# Predictions of a model fitted to DFT for materials that may not exist (not first-principles results)

formula	theory	remark	work of separation (WoS) [J/m²]
P63/mmc Ti(10-10) on Pnma ScAlO3(110)	ML-r²SCAN+rVV10	this method failed a lab check	2.8
cubic Mg2Ge(111)/cubic TiIr3(100)	ML-r²SCAN+rVV10	this method failed a lab check	3.0
cubic BaZrO3(110)/α-CdP2(100)	ML-r²SCAN+rVV10	this method failed a lab check	0.8
tetragonal ZrAl3(001)/monoclinic LaTaO4(011)	ML-r²SCAN+rVV10	this method failed a lab check	1.2
I-43d Sc4C3(100) on P4/nmm ThOS(001)	ML-r²SCAN+rVV10	this method failed a lab check	1.4
cubic YSe(100)/cubic BAs(111)B	ML-r²SCAN+rVV10	this method failed a lab check	1.7
cubic CdTe(110)/trigonal Si3N4(10-10)	ML-r²SCAN+rVV10	this method failed a lab check	1.0
cementite-type Cr3C(011)/hexagonal Mg(10-11), lattice match 3	ML-r²SCAN+rVV10	this method failed a lab check	2.9
fluorite-type NiSi2(110)/scheelite-type HfGeO4(001)	ML-r²SCAN+rVV10	this method failed a lab check	0.8
cubic ScSe(100)/β-W(111)	ML-r²SCAN+rVV10	this method failed a lab check	2.8
cubic GaSb(110)/tetragonal BaTiO3(110), lattice match 2	ML-r²SCAN+rVV10	this method failed a lab check	0.7
CsCl-type YbPd(111)/hexagonal Ti2GaC(0001)	ML-r²SCAN+rVV10	this method failed a lab check	3.6